These calculated values have been blurred a little, so none is exact

{"compound": "monoclinic HfO2", "space_group": "P21/c", "system": "Lu on Hf's site next to Sn on Hf's site", "method": "approximate HSE06", "binding energy ((Lu_Hf–Sn_Hf)• from Lu_Hf• + Sn_Hf×, positive means attraction) [eV]": -0.18}
{"compound": "2H-molybdenum disulfide", "system": "defect pair of N on the S site and N on the S site", "method": "approximate HSE06", "remark": "N_S–N_S(-2) has its parts in two layers", "binding energy (EF = Ev + Eg/2, positive means attraction) [eV]": 0.22}
{"compound": "wurtzite gallium nitride", "system": "defect pair of Al on the Ga site and S on the N site", "method": "approximate HSE06", "binding energy (neutral pair from neutral constituents, positive means attraction) [eV]": 0.06}
{"compound": "cubic boron nitride", "system": "defect pair of C on the B site and O on the N site", "method": "approximate HSE06", "binding energy ((C_B–O_N)•• from C_B• + O_N•, positive means attraction) [eV]": -1.56}
{"compound": "monoclinic IGZO", "space_group": "P2/m, No. 10", "system": "defect pair of Al on the Zn site and Li on the Zn site, compositionally ordered alloy", "method": "approximate HSE06", "binding energy (neutral pair from neutral constituents, positive means attraction) [eV]": 2.96}
{"compound": "alpha-quartz GeO2", "space_group": "P3121", "system": "Al on Ge's site next to Al on Ge's site", "method": "approximate HSE06", "remark": "the host may rearrange around Al_Ge–Al_Ge(+1); a lower state of Al_Ge–Al_Ge(+1) may be missing", "binding energy ((Al_Ge–Al_Ge)• from Al_Ge× + Al_Ge•, positive means attraction) [eV]": 1.48}
{"compound": "α-quartz SiO2", "space_group": "P3221", "system": "N on O's site next to interstitial Li", "method": "approximate HSE06", "binding energy (neutral pair from neutral constituents, positive means attraction) [eV]": 5.59}
{"compound": "diamond-cubic germanium", "space_group": "Fd-3m, No. 227", "system": "defect pair of substitutional S and substitutional Si", "method": "approximate HSE06", "binding energy ((S_Ge–Si_Ge)× from S_Ge× + Si_Ge×, positive means attraction) [eV]": 0.12}
{"compound": "diamond cubic silicon", "space_group": "Fd-3m, No. 227", "system": "defect pair of the N interstitial and the N interstitial", "method": "approximate HSE06", "binding energy ((N_i–N_i)× from N_i× + N_i×, positive means attraction) [eV]": 3.74}
{"compound": "hexagonal lanthanum oxide", "system": "defect pair of Sr on the La site and the H interstitial", "method": "approximate HSE06", "binding energy ((Sr_La–H_i)× from Sr_La′ + H_i•, positive means attraction) [eV]": 0.25}
{"compound": "cubic diamond (carbon)", "system": "defect pair of substitutional O and substitutional O", "method": "approximate HSE06", "binding energy ((O_C–O_C)• from O_C× + O_C•, positive means attraction) [eV]": 4.95}
{"compound": "ZB gallium arsenide", "system": "defect pair of In on the Ga site and a vacant As site", "method": "approximate HSE06", "remark": "v_As can rearrange into a lower defect", "binding energy ((In_Ga–Va_As)′′ from In_Ga× + Va_As′ + e⁻, positive means attraction) [eV]": 0.66}